Crystal  Space group  Theory  Result
KNaO4S  P31c  ML-r²SCAN  high-frequency dielectric constant 2.16
AsLuP4  P21/m  ML-HSE  high-frequency dielectric constant 11.2
Ag3As2Na3O8  Pna21  ML-r²SCAN  optical dielectric constant calculated with r2SCAN 3.38
Cu2Mg2O8SnTi  P-1  ML-HSE  high-frequency dielectric constant 4.06
ordered Cs0.5Na0.5ClO4  R-3m  ML-r²SCANh  high-frequency dielectric constant 2.13
BaO5Sb2Zn  C2/c  ML-HSE06, on the structure from r²SCAN  HSE06 electronic dielectric constant 3.82
AlSe3Y  Cmc21  ML-HSE  high-frequency dielectric constant 5.38
O9Sr3W2  C2/c  ML-HSE  high-frequency dielectric constant 4.12
BrF3LuO3Rb  Pca21  ML-r²SCAN  high-frequency dielectric constant 2.43
CuAlTeSe  I212121  ML-r²SCAN  optical dielectric constant calculated with r2SCAN 7.85
CuO32Pd3Ta12  P222  ML-r²SCAN  optical dielectric constant calculated with r2SCAN 7.05
Ga5As3S3  Pmm2  ML-r²SCAN  optical dielectric constant calculated with r2SCAN 7.84